# Output of a DFT surrogate for known or invented materials (not simulated directly)

crystal & method & remark & result \\
\hline
Si/InxGa1−xAs (x = 0.1875) heterojunction (substrate: GaAs(110)) & ML-HSE06 + spin-orbit coupling & this method failed a lab check & valence band offset (Si relative to In0.1875Ga0.8125As) -0.2 eV \\
GaAs/AlxGa1−xAs (x = 0.6875) heterojunction (substrate: InP(001)) & ML-HSE06 + spin-orbit coupling & this method failed a lab check & valence band offset (GaAs relative to Al0.6875Ga0.3125As) 0.4 eV \\
In0.5625Al0.4375As0.8125P0.1875/InAs heterojunction (substrate: AlP0.3125Sb0.6875(001)) & ML-HSE06 + spin-orbit coupling & this method failed a lab check & valence band offset (In0.5625Al0.4375As0.8125P0.1875 relative to InAs) -0.3 eV \\
Hg0.1875Zn0.75Cd0.0625Te/InxAl1−xAs (x = 0.8125) heterojunction (substrate: In0.3125Ga0.6875Sb(001)) & ML-HSE06 + spin-orbit coupling & this method failed a lab check & valence band offset (Hg0.1875Zn0.75Cd0.0625Te relative to In0.8125Al0.1875As) 0.0 eV \\